| crystal | space group | case | method | remark | result |
|---|---|---|---|---|---|
| InTi3N5 | P3 | T/K = 300 | ML-r2SCAN | - | constant-volume heat capacity 2.7 MJ/(m³ K) |
| LaCu2Sn | P6_3/mmc | - | ML-r2SCAN | - | absorption cross section per unit volume of a small sphere in water from 400 to 700 nm 17 μm²/μm³ |
| Ra2PtH6 | Cmce | T/K = 300 | ML-r2SCAN | - | phonon thermal conductivity for a grain size of 100 nm 1.7 W/mK |
| C14H16O4S | P-1 | - | ML-r2SCAN+U and HSE06 | - | below-gap reflectance 0.060 |
| Rb2CaBr4 | P2_1/c | - | ML-r2SCAN + SOC | - | valence-band spin-splitting constant 0.000 eV Å |
| Al2MgMnS6 | P2_1/c | - | ML-r2SCAN+U | - | C12 40 GPa |
| RbMgBrCl2 | P4/mbm | - | ML-r2SCAN+rVV10 | - | electron m* (∥ c) 0.4 m_0 |
| MnCr2WO8 | Cmmm | - | ML-r2SCAN+U | - | vibrational free energy F_vib at T = 600 K -15 meV atom⁻¹ |
| O12H11Cl2CuN3 | P2_1 | - | ML-r2SCAN+rVV10 | - | band gap pressure coefficient -11 meV/GPa |
| CuCdPdO4 | Imma | - | ML-r2SCAN | - | Young's modulus of elasticity 102 GPa |
| Ce9Y3Pd2Se6N4 | P3m1 | - | ML-r2SCAN | - | imaginary part of the dielectric constant at a wavelength of 633 nm 7 |
| YMoO4 | P-1 | - | ML-r2SCAN | - | estimated direct band gap with SOC 1.1 eV |
| RaAg2MnV2O8 | P1 | - | ML-r2SCAN+U and HSE06 | - | wavenumber of the most intense infrared band 772 cm⁻¹ |
| HfMgMoPt | F-43m | - | ML-r2SCAN | - | C44 93 GPa |
| IrGa/GaN (10-10) Schottky contact | - | - | ML-r2SCAN with HSE06 band edges | this method failed a lab check | p-type Schottky barrier height 2.2 eV |
| RbTi3N4 | R-3m | - | ML-PBEsol | - | Young's modulus of elasticity 282 GPa |
| CsK7V8Ag16O32 | Cm | - | ML-r2SCAN+rVV10 and HSE06 | - | largest shear piezoelectric modulus d 12 pC/N |
| Co4Pt3 | I4/mmm | - | ML-r2SCAN | - | solar absorptance at zero transmittance 26 % |
| Zr14Ta4Nb3Ga7Ge7 | P4/mmm | - | ML-r2SCAN | - | magnetization M 0.00 μB per atom |
| Sn(AsO4)F | P4/mbm | - | ML-r2SCAN shifted to the HSE06 gap | - | E_onset (direct absorption, α = 10/μm) 5.8 eV |
| YLaSe3 | R3m | - | ML-r2SCAN shifted to the HSE06 gap + SOC | - | E_onset (direct absorption, α = 10/μm) 3.0 eV |
| NaAgC2 | P4/mmm | - | ML-r2SCAN + SOC | - | SOC-induced spin-splitting parameter α (conduction band) 0.000 eV Å |
| α-lithium boron nitride | - | - | ML-r2SCAN | - | conduction-band polaron binding energy 166 meV |
| ThH2CP2O6 | C2/m | - | ML-r2SCAN+U | - | Young's modulus of elasticity 78 GPa |